Properties predicted by machine learning for real and hypothetical materials

compound, symmetry, case, method, remark, result
monolayer PbI2 on Ta2Se, -, -, ML-r2SCAN+rVV10 with HSE06 band edges, this method failed a lab check, n-type Schottky barrier -0.3 eV
monoclinic V2Ge3O8, C2/m, (100) surface, "ML-BEEF-vdW, on RPBE's structures", -, OH adsorption energy (BEEF-vdW) -0.6 eV